To the reader: each result here is what a machine-learned model estimates the named functional would give, not a calculation or measurement. Some random noise has been added.

Note that the surrogate r2SCAN+rVV10 relaxed separation work (lower of the values for leaving the impurity on the film or on the substrate) for Ru(0001) in contact with V-ended VB2(0001) across an interface containing 3.7e14 Cr atoms per square centimetre (remark: this method has passed no lab check, and failed one on pairs that react) is about 4.7 J/m2.
Turning to the Zn interstitial held at a vacant site bordered by one Bi in substitutional positions in diamond-cubic Ge, the surrogate HSE06 attachment energy (one extra neutral interstitial joining a neutral cluster, positive if bound) amounts to 4.08 eV.
Note on an interstitial B atom in the interfacial region of YNi/Si(100) (remark: an idealized interface): interface segregation energy (lowest-energy interface site minus semiconductor bulk site) with surrogate r2SCAN is -3.93 eV.
Surrogate HSE06 puts the interstitial detachment energy (cost of moving the added interstitial far from the cluster, all species neutral) for the Ta interstitial bound to a cluster of two Ga substituted next to a vacancy in diamond-cubic Ge (Fd-3m) at 2.8 eV.
In this work, the solute segregation energy (energy with the dopant at its preferred interface site less that with it in the semiconductor) for the Mn_i defect at the plane of contact between TiSi and SiGe(100) (remark: an idealized interface) at the surrogate r2SCAN level is -3.7 eV.
The short answer is that the surrogate r2SCAN energy of segregation (dopant at the optimal interface site minus dopant in the semiconductor) for a single Al interstitial at the junction of Ti2Ga3 and Si(100) (remark: an idealized interface) is -2.34 eV.
The entry for the N interstitial bound to a monovacancy with four Se substituted in its first shell in Ge records the surrogate HSE06 sequential binding energy (energy with which the preformed neutral cluster holds one further neutral interstitial) as about 1.3 eV.
For the binding energy (positive if they attract) (between neutral defects) for the Br–Sb complex (Br(Ge)–Sb(Ge)) in α-germanium, the surrogate HSE06 value is 1.1 eV.
When TiN(001) on NiGe(210) with O impurities at 1.1e15 cm⁻² trapped beneath the film (remark: not checked against measurements) is treated with surrogate r2SCAN, the work of separation (relaxed separated slabs minus the joined interface, per unit area, with the impurity on its preferred side) is 1.02 J/m2.
The surrogate r2SCAN data give the relaxed adhesion energy (work per area to split the interface, minimized over which surface keeps the impurity) for Cu(001)/HfSiO4(101) with 9.4 atoms of N per square nanometre between film and substrate (remark: not checked against measurements) as 0.04 J/m2.
Note on one Te atom in place of a host Si atom at the interface that SiGe(100) forms with amorphous Nb0.9Ti0.1O2.45 (remark: an idealized interface; a learned potential made the glass): interfacial segregation energy (energy at the preferred interface site, taking the semiconductor interior as zero) with surrogate r2SCAN is -2.2 eV.
The surrogate HSE06 result for the binding energy (positive if they attract) (between neutral defects) of a pair made of tin on a lattice site and calcium on a lattice site in α-germanium is about 0.4 eV.
Here the full dissociation energy (cost of separating the cluster into a vacancy and individual dopants, all neutral) for the vacancy-centred Bi2Se2V cluster in diamond-cubic Ge (Fd-3m) is given by surrogate HSE06 as 7.59 eV.
Checked the surrogate HSE06 binding energy E_b (neutral pair from neutral constituents, isolated defects minus complex) for the Se_Te–Alᵢ pair in zinc-blende ZnTe and got about 0.5 eV.
As for Be(0001) bonded to Ti-ended TiB2(0001) with Cl at a dose of 6.3e14 cm^-2 in between (remark: this method has passed no lab check, and failed one on pairs that react), the relaxed separation work (lower of the values for leaving the impurity on the film or on the substrate) with surrogate r2SCAN+rVV10 comes out at 0.3 J/m2.
[surrogate r2SCAN] The relaxed film-substrate work of separation for the Sn(100)/Ti-ended Ti2GaC(0001) interface with H at an areal density of 8.2 nm^-2 (remark: not checked against measurements) is 1.4 J/m2.
Note on the complex formed by zinc at an interstitial site and bromine at the oxygen position in rutile SnO₂ (No. 136): E_bind for neutral pair from neutral constituents (energy released on pairing) with surrogate HSE06 is -0.65 eV.
